Surrogate-model predictions

zinc-blende AlAs, complex of a C atom occupying an As site and Hf substituting for Al / ML-HSE06 / binding energy with the Fermi level at the conduction band's bottom: 0.47 eV
β-Ga2O3, complex of As substituting for O and a P atom occupying an O site / ML-HSE06 / charge-neutral pair binding energy: 1.83 eV
Cu2O [Pn-3m], S migration by the interstitial mechanism, cuprite, charge 0 / estimated r2SCAN / migration barrier: 0.49 eV
Al, substitutional Cu on the Al sublattice diffusing with a Al vacancy, fcc / ML-r2SCAN / diffusion barrier: 0.79 eV
bixbyite Y2O3, C_O-V_Y complex / surrogate HSE06 / E_B (neutral): 8.06 eV
α-Al2O3 [R-3c], Fe replacing an Al atom next to a Mg_Al substitution / surrogate HSE06 (remark: shallow levels aren't counted) / location of ε(-1/-2) above the valence band edge: 4.77 eV
rock-salt MgO, nearest-neighbor pair of an oxygen atom at an interstitial site and a Be_Mg substitution / ML-HSE06 / binding energy (attraction positive) for Be_Mg(0) + O_i(0) → Be_Mg–O_i(0): 0.78 eV
diamond-cubic Ge, complex of a gold atom occupying a germanium site and boron substituting for germanium / estimated HSE06 (remark: shallow levels aren't counted) / transition level above valence band (+1/0): 0.02 eV
cubic BN, Al on B's site next to Ga on B's site / estimated HSE06 / binding energy, neutral complex from neutral partners: -0.3 eV
wurtzite BeO, B_Be-La_Be complex / estimated HSE06 / pair binding energy at total charge 0: 1.84 eV
ZnSe [F-43m], rhenium migration by the interstitial mechanism, zinc-blende, charge +1 / surrogate r2SCAN / migration barrier: 1.16 eV
LiTaO3 [R3c], Sn atom at an interstitial site [+2], rhombohedral / ML-r2SCAN / migration barrier: 1.64 eV
bixbyite In2O3, complex of La in place of one In atom and Ti replacing an In atom / ML-estimated HSE06 / binding energy (positive if they attract) (Fermi level at the host's own trapped hole's level): 0 eV
GaSb [F-43m], ruthenium migration by the interstitial mechanism, zinc-blende, charge 0 / ML-predicted r2SCAN / activation energy for migration: 0.75 eV
zinc-blende SiGe [F-43m], Se replacing a Si atom paired with Sn substituting for Si, an ordered alloy / ML-predicted HSE06 / binding energy (positive if they attract) (Se_Si(+1) + Sn_Si(0) → Se_Si–Sn_Si(+1)): 0.04 eV
bulk 2H-WSe2, N_Se-Sr_W pair / ML-HSE06 / binding energy (attraction positive) for N_Se(0) + Sr_W(0) → N_Se–Sr_W(0): 0.96 eV